Estimates, from a fitted model

Table. ML-estimated band-gap energy [eV].
Cd0.11Ga0.8Sb0.89Te0.2 | 0.70
P21/c RbTaPS6 | 2.2
In1.76Zn0.24O3 | 3.5
sodium zirconium indium selenide (Na2ZrIn2Se6) | 2.0
Pb0.96Ca0.04O | 2.3
potassium mercury sulfide (K2Hg3S4) | 2.5
aluminum gallium arsenide (Al0.59Ga0.41As) | 2.1
Cs2WO0.82Cl5.18 | 1.2
Sn0.7Ge0.3O2 | 3.9
B2Ge3Fe3N8 | 2.3
monoclinic Sb3BrO4 (C2/c) | 2.9
Zn2GeS4 | 3.1
Ag3As0.94Yb0.06S3 | 2.0
barium strontium platinum oxide (BaSr2Pt2O7) | 2.1
Cd0.99Ba0.01O | 2.4
Cs2As2TeSe5.4S0.6 | 1.6
Sr2CdBi2Te2O11 | 2.9
neodymium yttrium oxide (Nd0.16Y1.84O3) | 5.7
silver aluminum gallium telluride (AgAl0.9Ga0.1Te2) | 2.1
Tm(CuSe)3 | 0.9
Cs2SnBr3.12Cl2.88 | 3.5
sodium silver hafnium telluride (Na5AgHf2Te7) | 1.5
Cs4Fe2S5 | 1.5
Ba2As1.98Sb0.02Se5 | 1.5